Rough figures, taken from calculations and perturbed at random

crystal & symmetry & system & functional & remark & result \\
\hline
α-Al$_2$O$_3$ & - & magnesium atom occupying an aluminum lattice site complexed with the aluminum vacancy (Mg$_{\mathrm{Al}}$–V$_{\mathrm{Al}}$) & approximate HSE06 & Mg_Al–v_Al(+1) can rearrange into a lower defect; the host may rearrange around Mg_Al–v_Al(+1); Mg_Al–v_Al(0) can rearrange into a lower defect; Mg_Al–v_Al can rearrange into a lower defect & transition level below conduction band (+1/0) 7.53 eV \\
wurtzite ZnO & P63mc & Ag on Zn's site next to S on O's site & approximate HSE06 & - & binding energy (positive if they attract) (Ag_Zn(-1) + S_O(0) → Ag_Zn–S_O(-1)) -0.02 eV \\
tungstenite (S$_2$W) & P6$_3$/mmc & carbon atom occupying a sulfur lattice site complexed with the tungsten vacancy (C$_{\mathrm{S}}$–V$_{\mathrm{W}}$) & approximate HSE06 & - & binding energy (positive if they attract) (Fermi level at mid-gap) 0.84 eV \\
monoclinic HfO$_2$ & - & sulfur atom occupying an oxygen lattice site complexed with the hydrogen interstitial (S$_{\mathrm{O}}$–H$_{\mathrm{i}}$) & approximate HSE06 & a level of S_O–H_i may be missing & binding energy (positive if they attract) (between neutral defects) 0.66 eV \\